Estimated by a model fitted to DFT

| Compound | Functional | Remark | Interfacial work of separation [J/m²] |
|---|---|---|---|
| P-6m2 LiPd(10-10) on P63/mmc TiSe(10-10) | ML-r2SCAN+rVV10 | - | 1.8 |
| 3C-Ag(110) deposited on monoclinic MgWO4(110) | ML-r2SCAN+rVV10 | this method failed a lab check: work of separation | 0.6 |